Task: estimate the ML-r2SCAN result for CaSnN₂ (space group I4₁/amd, #141).
Answer: enthalpy of formation -0.51 eV per atom

Q: What does an ML model of the study of a defect (r2SCAN+rVV10, against HSE06's band edges) give for a vanadium substitutional on In in ordered In₀.₅Ga₀.₅Sb (space group P4̄m2, #115) (remark: further charges may be stable)?
A: The E_f(defect) at EF = (EV + EC)/2 for the most favorable chemical potentials is 1.21 eV.

Q: What does ML-r2SCAN+U give for Zn₂Ti₃O₈ (space group C2/m, #12) (remark: without LO-TO splitting)?
A: The highest Γ-point phonon frequency is 720 cm^-1.

Task: estimate the ML-r2SCAN result for an isolated Ir solute atom in hafnium metal (space group P6₃/mmc, #194).
Answer: ΔH_sol (elemental solute reference) -0.38 eV

Task: estimate the ML-r2SCAN result for Y12Cd2InAgGe9S40 (space group C2/m).
Answer: static relative permittivity 12.8

Task: estimate the ML-r2SCAN result for LiLa₄AuO₈ (space group Cmmm, #65).
Answer: static relative permittivity 22.2

Q: What does ML-HSE06 with spin-orbit coupling where it matters give for Cs4CaO3 (space group R-3m) (carriers: both)?
A: The average electron effective mass is 0.47 mₑ.

Task: estimate the ML-r2SCAN+rVV10 result for WMo₂Te₄Se₂ (space group P6̄m2, #187).
Answer: hole effective mass mh* 0.95 mₑ

Q: What does ML-HSE06 give for CaZnSi₂O₆ (space group C2/c, #15)?
A: The predicted VBM–CBM gap is 6.24 eV.

Q: What does ML-r2SCAN with HSE06 band edges give for Cl(O) in tribarium diarsenate (space group R3̄m, #166) (remark: further charges may be stable)?
A: The (1+/0) defect level above the top of the valence band is 3.71 eV.

Q: What does ML-r2SCAN+rVV10 give for SrTeSe₂ (space group Pmn2₁, #31)?
A: The hole effective mass mh* is 0.80 mₑ.

Task: estimate the ML-r2SCAN, without spin-orbit coupling, over all directions result for ordered Mg₀.₅Zn₀.₅S (space group Pna2₁, #33).
Answer: average electron effective mass 0.245 mₑ

Task: estimate the ML-r2SCAN with HSE06's shift result for amorphous WO₃/Al₂O₃-doped SiO₂ (11.5 mol% WO₃ and 4.7 mol% Al₂O₃) (remark: a learned potential made the glass; this method failed a lab check).
Answer: predicted Tauc gap 4.90 eV

Task: estimate the ML-r2SCAN result for an isolated Sr solute atom in wolfram (space group Im3̄m, #229).
Answer: ΔH_sol (elemental solute reference) 6.27 eV

Task: estimate the ML-r2SCAN result for a Ti₃V/a-SiO₂ stack (remark: a learned potential made the glass).
Answer: unrelaxed work of separation 3.43 J/m²

Task: estimate the ML-HSE06 result for Cr(Nb) in Rb₄Ta₃NbO₁₂ (space group R3, #146) (remark: further charges may be stable).
Answer: (0/1−) defect level above the top of the valence band 1.48 eV

Q: What does ML-r2SCAN give for a Ti₈Si(101) slab (space group I4/mmm, #139)?
A: The work function is 3.73 eV.

Task: estimate the ML-r2SCAN result for a largely disordered BeIr/a-HfO₂ stack (remark: a learned potential made the glass).
Answer: unrelaxed work of separation 3.10 J/m²

Task: estimate the ML-r2SCAN with HSE06's shift result for a-Si₄₀Te₂₅Sb₁₈Se₁₇ (remark: a learned potential made the glass; this method failed a lab check).
Answer: predicted Tauc gap 0.96 eV

Q: What does ML-r2SCAN+D3 give for a-Se₂₇As₂₆S₂₄Ga₁₂Ge₁₁ (remark: a learned potential made the glass)?
A: The per-atom formation energy is -0.24 eV per atom.

Task: estimate the ML-r2SCAN+rVV10 result for a Ni₂Ga₂Ge(0001) slab (space group P3̄m1, #164).
Answer: work function 4.79 eV

Q: What does ML-r2SCAN give for a FeRhGe₄(201) slab (space group Cmmm, #65)?
A: The surface energy per unit area is 1.05 J/m².

Task: estimate the ML-r2SCAN+rVV10 result for amorphous Ag51Ge35Ga14 oxide (remark: a learned potential made the glass).
Answer: energy of formation ΔEf -1.33 eV per atom

Task: estimate the ML-HSE06 result for Sr3MoN4 (space group P3121).
Answer: predicted VBM–CBM gap 3.12 eV